README: all listed values are machine-learned estimates of what the stated method would give and should not be cited as calculations or measurements. Some random noise has been added.

Turning to the B interstitial at the RhSi/Si(001) interface (remark: an idealized interface), the ML-r2SCAN segregation energy per dopant atom amounts to -3.8 eV.
For the binding energy (positive if they attract) (between neutral defects) for a Sn–Cd defect pair (Sn_Si–Cd_Si) in zincblende GeSi (alloy with ordered site occupancy), the ML-HSE06 value is 0.5 eV.
According to ML-HSE06, the association energy (energy released on pairing) for neutral pair from neutral constituents for the (Nb(Si)–Zn(Si)) defect complex in Si equals 1.43 eV.
Estimated interstitial binding energy (relative to the existing neutral cluster and a distant neutral interstitial, positive if bound) for interstitial W trapped by the vacancy-centred GaV cluster in silicon-I (ML-HSE06): 2.71 eV.
Within ML-r2SCAN+rVV10, the relaxed work of adhesion for Sb(0001) deposited over 5.9 atoms of F per square nanometre on TaN-terminated Ta2N(-12-11) (remark: this method has passed no lab check, and failed one on pairs that react) comes to 0.56 J/m^2.
Modelling C substituting for Si at the interface that SiGe(110) forms with V3Si (remark: an idealized interface) with ML-r2SCAN, one finds that the interface segregation energy is -0.8 eV.
Entry for an overlayer of Ir(001) on Pd2Si(10-11) with 3.9 atoms/nm² of Zr at the buried interface (remark: not checked against measurements): ML-r2SCAN relaxed film-substrate work of separation = 3.0 J/m^2.
The binding energy (positive if they attract) (between neutral defects) that ML-HSE06 assigns to a substitutional O dopant complexed with a substitutional Na dopant in α-Ge is 2.96 eV.
System: a Pd-on-Hf substitution complexed with a Hf self-interstitial in monoclinic HfO2 (P21/c); functional: ML-HSE06; binding energy (positive if they attract) (between neutral defects): about 9.3 eV.
For an adsorbed Mn atom and a single W vacancy side by side in 1L-WS2, we find the ML-HSE06 binding energy (drop in energy from two distant neutral defects to one neutral pair) to be 5.88 eV.
Property: relaxed work of separation (impurity left on the energetically preferred surface); system: the TiN(001)-on-zinc blende-type SiC(110) interface carrying an amount of Zr equivalent to 0.33 ML (remark: not checked against measurements); ML-r2SCAN value: 2.2 J/m^2.
ML-r2SCAN puts the relaxed separation energy per unit area for Ag(001) in contact with Ta2B(101) across an interface containing 9.2 atoms of O per square nanometre (remark: not checked against measurements) at 0.8 J/m^2.
The ML-r2SCAN value of the separation energy per unit area (after relaxation, impurity kept on the side that minimizes the energy) for Mo-terminated Mo2B(001) coated with Mo(110), with B at an areal density of 8.2 nm^-2 at the boundary (remark: not checked against measurements) is about 4.9 J/m^2.
With exchange and correlation described by ML-HSE06, the binding energy E<sub>b</sub> for neutral defects (positive means attraction) for a Na–Bi defect pair (Na<sub>i</sub>–Bi<sub>Te</sub>) in cubic CdTe is 1.5 eV.
For Mo at an interstitial site located at the SiGe(110)/TiSi (FeB type) boundary (remark: an idealized interface), ML-r2SCAN gives the minimum segregation energy (interface minus semiconductor interior, at the most favourable site) as about -2.14 eV.
At the ML-r2SCAN level, the segregation energy (dopant energy at the best interface site minus that inside the semiconductor) for the EuSi2/Si(001) heterointerface hosting Se occupying one Si site (remark: an idealized interface) is -3.9 eV.
Note on Ag(111) on N-terminated Ta2N(11-21) with a sheet density of 1.2e15 Cl atoms per cm² where the two meet (remark: not checked against measurements): relaxed work of separation with ML-r2SCAN is 1.3 J/m^2.
The ML-r2SCAN+rVV10 functional places the relaxed film-substrate work of separation for a film of Cu(111) on NiSi(011) with N impurities at 5.3e14 cm⁻² at the interface (remark: this method has passed no lab check, and failed one on pairs that react) at 2.35 J/m^2.
